Output of a DFT surrogate for materials that may not exist (not first-principles results):

cubic ScNi₃N(221) surface (Pm-3m, no. 221) | ML-r²SCAN | work function φ: 4.1 eV
Be2GeTe4 (P-42c), (201) surface | ML-r2SCAN+rVV10 | work function φ: 5.1 eV
hexagonal GaTi₂S(10-12) surface (P6₃/mmc, no. 194) | ML-r²SCAN | work function φ: 3.4 eV
rhombohedral Si₄N₃(01-18) surface (R-3m, no. 166) | ML-r²SCAN | work function φ: 4.3 eV